A fitted model's guesses (not first-principles results):

amorphous Si93Hf7 oxynitride with 17% N
functional: ML-DFT-r2SCAN
remark: a learned potential made the glass
static dielectric constant ε_0: 5.08

amorphous Zn83In10B7 oxide
functional: ML-DFT-r2SCAN
remark: a learned potential made the glass
static dielectric constant ε_0: 12.3

amorphous Si80Lu20 oxynitride with 50% N
functional: ML-DFT-r2SCAN
remark: a learned potential made the glass
static dielectric constant ε_0: 8.7

amorphous Ta10B17N28H45 (2.002 g/cc)
functional: ML-DFT-r2SCAN
remark: a learned potential made the glass
static dielectric constant ε_0: 7.9

amorphous 70ZnO·17WO3·13GeO2
functional: ML-DFT-r2SCAN
remark: a learned potential made the glass
static dielectric constant ε_0: 12.6

amorphous 53.3SnO2·25.5SiO2·12.1Ga2O3·9.1Bi2O3
functional: ML-DFT-r2SCAN
remark: a learned potential made the glass
static dielectric constant ε_0: 12.7

amorphous Al31Se33Sb26Te10
functional: ML-DFT-r2SCAN
remark: a learned potential made the glass
static dielectric constant ε_0: 16.7

amorphous 78.5SnO2·10.5In2O3·11MgO
functional: ML-DFT-r2SCAN
remark: a learned potential made the glass
static dielectric constant ε_0: 14.6

amorphous Ge19Te4Se77
functional: ML-DFT-r2SCAN
remark: a learned potential made the glass
static dielectric constant ε_0: 8.5

amorphous Hf50Si39P11 oxide
functional: ML-DFT-r2SCAN
remark: a learned potential made the glass
static dielectric constant ε_0: 9.0

amorphous 44.2Bi2O3·22.5Al2O3·33.3MgO
functional: ML-DFT-r2SCAN
remark: a learned potential made the glass
static dielectric constant ε_0: 18.1

amorphous 20Al2O3·38.7ZnO·28BaO·13.3B2O3
functional: ML-DFT-r2SCAN
remark: a learned potential made the glass
static dielectric constant ε_0: 9.8

amorphous 73.2GeO2·9.3Al2O3·17.5ZnO
functional: ML-DFT-r2SCAN
remark: a learned potential made the glass
static dielectric constant ε_0: 8.0

amorphous Sb35S45Ti20
functional: ML-DFT-r2SCAN
remark: a learned potential made the glass
static dielectric constant ε_0: 26.8

amorphous Zn37In35Sn15Fe13 oxide
functional: ML-DFT-r2SCAN
remark: a learned potential made the glass
static dielectric constant ε_0: 15.1

amorphous Si25C11O8H56 (1.978 g/cc)
functional: ML-DFT-r2SCAN
remark: a learned potential made the glass
static dielectric constant ε_0: 5.53